Estimates, from a fitted model

Columns: ML-estimated static dielectric constant; ML-estimated heat of formation [eV per atom]; ML-estimated maximum zone-centre phonon frequency [THz]
Co1 Eu2 O6 Sc1 = 19 -3.1 19.7
As1 O3 Tm1 = 12 -2.7 23.1
BaSr4Nb4O15 = 53 -3.2 26.0
Zr0.8Ti0.2PbO3 = 110 -2.7 23.3
O12 Sc2 Te3 = 14 -1.9 25.5
Ca4LaAl3O10 = 14 -3.5 25.1
Bi0.49Y0.51VO4 = 24 -2.6 26.7
Cl1 N1 Sn1 = 11 -0.50 19.9